Learned estimates of DFT results for known or invented materials

When amorphous Ge27Te52S21 is calculated with ML-r2SCAN+rVV10 (remark: a learned potential made the glass), the formation energy per atom is 0.0 eV per atom.
When phosphorus hafnium tellurium zinc oxide glass (Hf/(P+Hf+Te+Zn) = 0.41, Te/(P+Hf+Te+Zn) = 0.06, Zn/(P+Hf+Te+Zn) = 0.06) is calculated with ML-r2SCAN+rVV10 (remark: a learned potential made the glass), the formation energy per atom is -2.9 eV per atom.